# Output of a DFT surrogate for possibly hypothetical materials (not simulated directly)

[ML-r2SCAN] Sr32MgSc3Ga8 in Pm: reflectance (650 nm) = 59.6 %
[ML-r²SCAN+U shifted to the HSE06 gap] FeRb6Cl8 in Cmc21: refractive index at long wavelengths = 1.569